(112̄0) Mg₂SiTa₂O₉ surface (#161) by ML-r2SCAN -> IP 7.49 eV
(001) MgTa₂O₄ surface (#60) by ML-r2SCAN -> IP 3.12 eV
KNaZr4N6 (I4/mmm), (001) surface by ML-r2SCAN -> IP 1.68 eV
(0001) GaTe surface (#194) by ML-r²SCAN+rVV10 -> IP 5.09 eV
(112̄0) Li₃AgS₂ surface (#167) by ML-r2SCAN -> IP 4.85 eV
(101) KTl₃O₅ surface (#62) by ML-r2SCAN -> IP 5.09 eV
(112) Na₅TiN₃ surface (#44) by ML-r2SCAN -> IP 1.91 eV
Zn2CaBN3 (P4/mmm), (101) surface by ML-r2SCAN -> IP 3.64 eV
(012) PbMg₃₉O₄₀ surface (#69) by ML-r²SCAN+U -> IP 4.10 eV
(112̄0) PrNdF₆ surface (#150) by ML-r2SCAN (remark: 4f levels left out) -> IP 9.18 eV
Ca3Ta2O8 (C2/c), (010) surface by ML-r2SCAN -> IP 6.01 eV
(021) Nb₂SbS₁₀ surface (#18) by ML-r2SCAN -> IP 5.31 eV
(110) In₃AlSb₄ surface (#121) by ML-r²SCAN+rVV10 -> IP 4.85 eV
(101) Ag₂PO₃F surface (#15) by ML-r²SCAN+rVV10 -> IP 6.29 eV
BiB2Se6 (P2/c), (021) surface by ML-r²SCAN+rVV10 -> IP 5.37 eV
(100) Na₃B₆O₁₀Br surface (#62) by ML-r²SCAN+rVV10 -> IP 6.24 eV